Surrogate-model predictions

- ZrSi2(010)/LaCuO3(01-12) stack: ML-predicted r²SCAN+rVV10 interfacial work of separation 5.95 J/m2
- TiSi2(010) (Cmcm)/Ag2BaGeS4(001) stack: ML-predicted r²SCAN+rVV10 (remark: this method failed a lab check: work of separation) interfacial work of separation 1.43 J/m2
- YCu5(0001)/Co2MnSi(111) stack: ML-predicted r²SCAN+rVV10 interfacial work of separation 3.57 J/m2
- Pt(111) on a Ta2O5(110) substrate: ML-predicted r²SCAN+rVV10 (remark: this method failed a lab check: a work of adhesion's change between two substrates) interfacial work of separation 1.17 J/m2
- NbRh3(100)/Ni3S2(10-11) stack: ML-predicted r²SCAN+rVV10 interfacial work of separation 3.41 J/m2
- PdSb2(100)/RbLaSe2(10-14) stack: ML-predicted r²SCAN+rVV10 (remark: this method failed a lab check: work of separation) interfacial work of separation 0.54 J/m2
- IrO2(101)/TiRu(100) stack: ML-predicted r²SCAN+rVV10 interfacial work of separation 5.81 J/m2
- Nb6C5(11-1)/Pt(100) stack: ML-predicted r²SCAN+rVV10 interfacial work of separation 4.72 J/m2
- I4/mmm TiGa3(112) on Fm-3m Ni(111): ML-predicted r²SCAN+rVV10 interfacial work of separation 3.83 J/m2
- Pm-3m ScRh3(100) on Fm-3m Ni(111): ML-predicted r²SCAN+rVV10 interfacial work of separation 4.2 J/m2
- Na(110) on TiO2(100) (rutile structure): ML-predicted r²SCAN+rVV10 (remark: this method failed a lab check: a work of adhesion's change between two substrates) interfacial work of separation 1.15 J/m2
- CsN3(110)/BeO(10-10) stack: ML-predicted r²SCAN+rVV10 interfacial work of separation 0.14 J/m2
- P63/mmc AuSn(10-11) on P-31c Ti3O(0001): ML-predicted r²SCAN+rVV10 interfacial work of separation 3.24 J/m2
- Fm-3m Au(110) on Fm-3m SrF2(111): ML-predicted r²SCAN+rVV10 (remark: this method failed a lab check: work of separation) interfacial work of separation 0.49 J/m2
- ZrB12(111)/CoGa3(111) stack: ML-predicted r²SCAN+rVV10 interfacial work of separation 2.85 J/m2
- ZrMo2(111)/LuS(100) stack: ML-predicted r²SCAN+rVV10 interfacial work of separation 2.41 J/m2
- Ac(100)/VB(010) stack: ML-predicted r²SCAN+rVV10 interfacial work of separation 2.37 J/m2
- Pt(111)/cubic C(100) stack: ML-predicted r²SCAN+rVV10 (remark: this method failed a lab check: work of separation) interfacial work of separation 4.42 J/m2
- I4/mcm Cr5B3(112) on Pnma BiCuS2(001): ML-predicted r²SCAN+rVV10 (remark: this method failed a lab check: work of separation) interfacial work of separation 3.15 J/m2
- V3Sb(100)/Zr3O(10-11) stack: ML-predicted r²SCAN+rVV10 interfacial work of separation 3.48 J/m2
- K(110) on a ThO2(110) substrate: ML-predicted r²SCAN+rVV10 (remark: this method failed a lab check: a work of adhesion's change between two substrates) interfacial work of separation 0.55 J/m2
- ZrRh3(110)/Cu3Au(100) stack: ML-predicted r²SCAN+rVV10 interfacial work of separation 3.63 J/m2
- P-3m1 SrMg2Bi2(0001) on R-3 NaBiO3(0001): ML-predicted r²SCAN+rVV10 interfacial work of separation 1.9 J/m2
- PtAl(100)/Ag2BaGeS4(001) stack: ML-predicted r²SCAN+rVV10 (remark: this method failed a lab check: work of separation) interfacial work of separation 1.13 J/m2
- P-421c Pd4Se(110) on Fd-3m Si(110): ML-predicted r²SCAN+rVV10 (remark: this method failed a lab check: work of separation) interfacial work of separation 3.93 J/m2
- SnSb2Te4(0001)/KBrO3(11-20) stack: ML-predicted r²SCAN+rVV10 interfacial work of separation 0.22 J/m2
- PtSe2(0001)/PtF4(110) stack: ML-predicted r²SCAN+rVV10 (remark: this method failed a lab check: work of separation) interfacial work of separation 0.47 J/m2
- Pnma CoB(110) on Pnma IrGe(101): ML-predicted r²SCAN+rVV10 interfacial work of separation 3.6 J/m2
- Bi(0001)/RuB2(100) stack: ML-predicted r²SCAN+rVV10 interfacial work of separation 1.14 J/m2
- Li(110) on an AlF3(01−12) substrate: ML-predicted r²SCAN+rVV10 (remark: this method failed a lab check: a work of adhesion's change between two substrates) interfacial work of separation 1.16 J/m2
- Sn(110)/TiO2(110) (P42/mnm) stack: ML-predicted r²SCAN+rVV10 (remark: this method failed a lab check: work of separation) interfacial work of separation 0.7 J/m2
- Ta3Al2C(100)/Pt(111) stack: ML-predicted r²SCAN+rVV10 interfacial work of separation 5.28 J/m2